Approximate values: calculated results with some random noise added.

Next is an yttrium–oxygen divacancy (V_{Y}–V_{O}) in cubic yttrium sesquioxide, where approximate HSE06 hybrid DFT puts the E_bind (neutral defects, isolated defects minus complex) at about 6.01 eV.
Turning to a H–Zn defect pair (H_{i}–Zn_{Ga}) in 3C-gallium monophosphide, the approximate HSE06 hybrid DFT trap level Et − Ev (0/2-) amounts to 1.9 eV.
Approximate r2SCAN meta-GGA puts the valence-band offset (Si0.5Ge0.5 minus Ge) for the Si0.5Ge0.5/Ge(001) interface (remark: the alloy is an ordered stand-in) at -0.03 eV.
Modelling an Y–Ta defect pair (Y_{Zr}–Ta_{Zr}) in m-zirconium(IV) oxide with approximate HSE06 hybrid DFT, one finds that the E_bind (neutral defects, isolated defects minus complex) is 4.59 eV.
For Ga migration by the vacancy mechanism in Cu (Fm-3m, fcc, on Cu's site, paired with a vacancy of Cu), we find the approximate r2SCAN meta-GGA vacancy formation energy (Evf) to be 1.11 eV.
The approximate r2SCAN meta-GGA E_rel (As site, AlAs interior, main interface site = 0) for P replacing As at the interface between AlAs and the GaAs(001) substrate (1.56×10¹⁴ cm⁻²) is about 0.0 eV.
The approximate r2SCAN meta-GGA value of the trap level Et − Ev (2+/0) for a H–Cl defect pair (H_{i}–Cl_{S}) in 2H-moly disulfide is about 0.12 eV.
Approximate HSE06 hybrid DFT | a F–Ba defect pair (F_{O}–Ba_{Hf}) in monoclinic hafnium(IV) oxide (No. 14) (remark: the host may rearrange around Ba_Hf–F_O(+1)) | trap level Et − Ev (+/-) | 1.44 eV
For a system consisting of a PbO/LaOCl van der Waals heterostructure, the approximate r2SCAN+rVV10 with HSE06 band edges conduction-band offset (PbO minus LaOCl) is about 0.7 eV.
Density functional theory with approximate r2SCAN meta-GGA puts the metastable trap level Et − Ev (+/0) for an O–O defect pair (O_{N}–O_{N}) in wurtzite aluminium nitride (No. 186) at about 3.52 eV.
In this work, the metastable trap depth Ec − Et (6+/5+) for a W–S defect pair (W_{Hf}–S_{O}) in baddeleyite-type hafnium(IV) oxide (remark: S_O–W_Hf(+6) may not be converged; the host may rearrange around S_O–W_Hf(+6); a level of S_O–W_Hf may be missing) at the approximate HSE06 hybrid DFT level is about 3.6 eV.
In the approximate HSE06 hybrid DFT description of B in place of Al or Ga at the interface of Al0.25Ga0.75N on GaN(0001) (2.85×10¹⁴ per cm²), the dopant energy in bulk Al0.25Ga0.75N relative to bulk GaN is -0.02 eV.
For reference, the approximate r2SCAN meta-GGA segregation energy relative to bulk germanium for GaAs on Ge(110) with Mg incorporated on Ge sites at the interface (1.46×10¹⁴ cm⁻²) is -0.4 eV.
Approximate HSE06 hybrid DFT predicts the E_bind (EF at the CBM, isolated defects minus complex) for As on Si's site next to C on Si's site in diamond cubic Si (Fd-3m) to be 0.23 eV.
Our approximate r2SCAN meta-GGA estimate of the Em along [0 0 1] for As diffusing interstitially in SnO2 (tin(IV) oxide) (No. 136, rutile, +5 charge state) is 0.39 eV.
